Compound; Space group; System; Method; Remark; Result
Ba2HgUO6; P212121; -; ML-r2SCAN; without LO-TO splitting; highest-frequency Γ mode without LO–TO splitting 737 cm⁻¹
K3OsNb2O9; P-3m1; Nb vacancy, in the growth that favours it most; ML-r2SCAN with HSE06 band edges; further charges may be stable; formation energy for EF in the middle of the band gap 3.7 eV
SnO2–Ga2O3–WO3 glass (81.3 mol% SnO2, 9.9 mol% Ga2O3, 8.8 mol% WO3); -; -; ML-r2SCAN; a learned potential made the glass; εs 14
Ba4BeS5; I-4; -; ML-r2SCAN, quasi-harmonic to first order; -; r²SCAN orientation-averaged coefficient of linear thermal expansion at 300 K 15 10⁻⁶/K
RbAl3P6O20 (110) surface; C2221; from the bulk band edges; ML-HSE06; -; valence band maximum below the vacuum level 9.1 eV
GeO2–Al2O3 glass (70.1 mol% GeO2, 29.9 mol% Al2O3); -; -; ML-r2SCAN+rVV10; a learned potential made the glass; Young's modulus (Y) 93 GPa
LiNbWO6; P31m; neutral O vacancy, O-rich; ML-r2SCAN; -; E_form 5.1 eV
Ti25Mo5N29 (100) surface; P4; -; ML-r2SCAN; -; E_surf 1.7 J m⁻²
amorphous La75Hf19Zr6 oxide; -; -; ML-r2SCAN with HSE06's shift; "a learned potential made the glass; this method failed a lab check"; estimated optical band gap (Tauc) 5.1 eV
InVO4; C2/m; neutral vacant indium site, In-rich growth conditions; ML-r2SCAN; -; E_form 8.3 eV
TiPtSn(100) (F-43m) on top of BaTiO3(100) (P4mm), coincidence cell 3; -; -; ML-r2SCAN+rVV10; this method failed a lab check; ideal work of separation (W_sep) 1.5 J m⁻²
La15Ge30Se55 glass (at.%); -; -; ML-r2SCAN with HSE06's shift; "a learned potential made the glass; this method failed a lab check"; estimated optical band gap (Tauc) 1.7 eV
MgZnHgSeS2; P-1; -; ML-r2SCAN; without LO-TO splitting; highest-frequency Γ mode without LO–TO splitting 350 cm⁻¹
amorphous SiO2–HfO2 dielectric stack incorporating a layer of Sc–Pb–O with cation fractions of 75% Sc and 25% Pb; -; -; ML-r2SCAN; "a learned potential made the glass; this method failed a lab check; the HfO2 is largely crystalline"; shift in threshold voltage -0.34 V
Ba2Si5N8; Pmn21; interstitial hydrogen; an ML model of the study of a defect (r2SCAN, against HSE06's band edges); further charges may be stable; mid-gap defect formation energy in the most favourable chemical-potential limit 1.3 eV
amorphous Si71Mg16Sr13 oxide; -; -; ML-r2SCAN; a learned potential made the glass; εs 6.0